Rough figures, taken from calculations and perturbed at random

Formula, Symmetry, System, Theory, Remark, Result
polar orthorhombic HfO2, -, complex of C on the O site and Sr on the Hf site, approximate HSE06, C_O–Sr_Hf(+5) has rearranged away from the named sites; C_O–Sr_Hf(+5) may not be converged; the host may rearrange around C_O(+6); C_O(+6) may not be converged, association energy for C_O(+6) + Sr_Hf(-1) → C_O–Sr_Hf(+5) 1.73 eV
4H-SiC, -, F occupying one C site as a nearest neighbour of the C monovacancy, approximate HSE06, -, binding energy (positive if they attract) (F_C(+1) + v_C(0) → F_C–v_C(+1)) 1.53 eV
α-quartz SiO2, P3221, nearest-neighbour configuration of the F_O substitutional defect and the Zr-on-Si substitution, approximate HSE06, -, complex binding energy with E_F at the valence band's top 1.29 eV
wurtzite GaN, P63mc, nearest-neighbour pair of a single F interstitial and a single Li atom replacing Ga, approximate HSE06, Li_Ga–F_i can rearrange into a lower defect; F_i can rearrange into a lower defect, binding energy (positive if they attract) (Fermi level at the conduction band's bottom) -0.54 eV
monoclinic ZrO2, -, N occupying one O site immediately neighbouring the N_O substitutional defect, approximate HSE06, -, binding energy (positive if they attract) (between neutral defects) 1.69 eV
InGaZnO4, P2/m, "Li on Zn's site next to Sn on Ga's site, an ordered alloy", approximate HSE06, -, energy released by the reaction Li_Zn(-1) + Sn_Ga(+1) → Li_Zn–Sn_Ga(0) 0.28 eV
sapphire (Al2O3), -, complex of Si substituting for Al and the Si_Al substitutional defect at nearest-neighbour separation, approximate HSE06, -, binding energy when E_F lies at mid-gap -0.91 eV
c-Si, -, Zn on the Si sublattice in the first coordination shell of a single P atom replacing Si, approximate HSE06, -, binding energy for E_F pinned at the conduction band's bottom 1.1 eV